# Output of a DFT surrogate for materials that may not exist (not simulated directly)

Calculations on Sc₅Co₂Ni₄Ir₄ (space group #12) with ML-r2SCAN meta-GGA yield a formation energy of -0.6 eV/atom.
With ML-r2SCAN meta-GGA, we obtain for YMo₄N₅ (space group #123) a plasma frequency of 4.4 eV.